Approximate values from a learned model for real and hypothetical materials

ML-r2SCAN+rVV10 run on glassy Nb–Ga–Se (71 at.% Nb, 4 at.% Ga and 25 at.% Se) (remark: a learned potential made the glass) finished: E-modulus = 116 GPa
ML-r2SCAN run on Co5Zn3(221) surface [Cmmm] finished: surface energy = 1.74 J/m²
ML-r2SCAN run on Ba2TaN3(001) surface [Cmce], from the bulk band edges finished: E_vac − E_VBM = 3.88 eV
ML-r2SCAN+U run on Ba3Cr2O6 [R-3c] finished: E_form = -2.74 eV atom⁻¹
ML-r2SCAN+rVV10 run on film of Fm-3m Ir(111) on C2/m Pt3Si(110) (remark: this method failed a lab check) finished: interfacial work of separation = 4.38 J/m²
ML-r2SCAN run on glassy Si-La-Y-O-N (cation ratio Si:La:Y = 64:28:8, N/(N+O) = 0.28) (remark: a learned potential made the glass) finished: formation energy per atom (ΔE_f) = -2.67 eV atom⁻¹
ML-HSE06 + spin-orbit coupling run on AlAs1−xSbx (x = 0.6875)/Al0.4375Ga0.5625As0.25Sb0.75 heterostructure, strained to GaSb (001) (remark: this method failed a lab check) finished: band offset VBM(AlAs0.3125Sb0.6875) − VBM(Al0.4375Ga0.5625As0.25Sb0.75) = -0.29 eV
ML-r2SCAN with HSE06's shift run on amorphous Si86Zr8Sr3Al3 oxide (remark: a learned potential made the glass; this method failed a lab check) finished: predicted E_Tauc = 6.14 eV
ML-r2SCAN with HSE06 band edges run on InAlP2 [Cm], Mg on In's site, in the growth that favours it most (remark: further charges may be stable) finished: E_form (E_F at midgap) = 0.23 eV
ML-r2SCAN+rVV10 run on glassy Zr-Al-O-N (cation ratio Zr:Al = 92:8, N/(N+O) = 0.35) (remark: a learned potential made the glass) finished: dens. = 5.43 g/cm³
ML-r2SCAN run on Pt6TcZnGa4(111) surface [P4mm] finished: surface energy = 1.45 J/m²
ML-r2SCAN+rVV10 with HSE06 band edges run on polar orthorhombic hafnia-structured HfO2(110) covered by Al3Sc(111) finished: Schottky barrier height for electrons = 1.97 eV